ML estimates for known or invented materials (not first-principles results).

Compound	Functional	Remark	Estimated band gap including tail states [eV]
amorphous Sr42Si41La17 oxide	ML-r2SCAN	a learned potential made the glass	4.24